Estimates from a network trained on simulations for materials that may not exist (not simulated directly):

monoclinic CaZnAl2Si2N6 (P2_1, No. 4)
functional: ML-DFT-r2SCAN
bulk modulus: 186 GPa

orthorhombic Pt3InSn5 (Imm2, No. 44)
functional: ML-DFT-r2SCAN
bulk modulus: 105 GPa

rhombohedral Sc2CoNi3 (R-3m, No. 166)
functional: ML-DFT-r2SCAN
bulk modulus: 149 GPa

orthorhombic La8MnRh24Ga15 (Cmm2, No. 35)
functional: ML-DFT-r2SCAN
bulk modulus: 149 GPa

monoclinic RbHoCl4 (P2/c, No. 13)
functional: ML-r2SCAN+rVV10
bulk modulus: 19.3 GPa

Ba3TiO6 (C2/c)
functional: ML-r2SCAN+U
bulk modulus: 67 GPa

Ti8Si14SbAu (P4122)
functional: ML-DFT-r2SCAN
bulk modulus: 143 GPa

trigonal (H3O)2HfF6 (P-3m1, No. 164)
functional: ML-r2SCAN+rVV10
bulk modulus: 25.7 GPa